Estimates for ideal, clean interfaces

Zr(0001) on PdCu3(111) / ML-predicted r2SCAN+rVV10 / ideal work of separation: 3.97 J/m²
YOF(0001) (rhombohedral oxyfluoride structure)–Sr(001) interface / ML-predicted r2SCAN+rVV10 (remark: this method failed a lab check: a work of adhesion's change between two substrates) / ideal work of separation: 0.51 J/m²
Nd(0001) on hexagonal BN(0001) / ML-predicted r2SCAN+rVV10 (remark: this method failed a lab check: work of separation) / ideal work of separation: 0.39 J/m²
CoGe(100) on FeGa3(101) / ML-predicted r2SCAN+rVV10 (remark: this method failed a lab check: work of separation) / ideal work of separation: 3.07 J/m²
Ni3S2(21-31) on MoO3(100) / ML-predicted r2SCAN+rVV10 (remark: this method failed a lab check: work of separation) / ideal work of separation: 0.25 J/m²
Fm-3m Ag(100) on Pm-3m YbHg(110) / ML-predicted r2SCAN+rVV10 / ideal work of separation: 2.02 J/m²
P-3m1 Nd2O3(0001) on P-3m1 SrMg2As2(0001) / ML-predicted r2SCAN+rVV10 / ideal work of separation: 1 J/m²
P63/mmc Nb2GaC(0001) on R-3 CaSnO3(0001) / ML-predicted r2SCAN+rVV10 (remark: this method failed a lab check: work of separation) / ideal work of separation: 2.1 J/m²